None of the values below was calculated or measured; each is a machine-learned estimate of what the named method would yield. Some random noise has been added.

Within the ML-predicted HSE06 hybrid DFT approximation, the complex binding energy (neutral defects, energy released on pairing) for Ru on Si's site next to Ta on Si's site in diamond cubic Si (Fd-3m) takes the value 2.02 eV.
Here the relaxed separation energy per unit area for Au(001) on CaMoO4(001) (scheelite structure) with 7.4 atoms/nm² of Cl trapped beneath the film (remark: not checked against measurements) is given by ML-predicted r2SCAN meta-GGA as 0.06 J m-2.
ML-predicted r2SCAN meta-GGA puts the work of separation after relaxation for Ti(0001)/Ga-ended Ti2GaC(0001) (211 MAX structure) with 5.3e14 atoms/cm² of P between film and substrate (remark: not checked against measurements) at 2.44 J m-2.
The interface segregation energy obtained with ML-predicted r2SCAN meta-GGA for C at an interstitial site at the junction of Ti3Cu4 and Ge(100) (remark: an idealized interface) is -4.6 eV.
Evaluating the binding energy (positive if they attract) (between neutral defects) for the Sc_i-Ta_i complex in ZnTe (#216) with ML-predicted HSE06 hybrid DFT gives 1.0 eV.
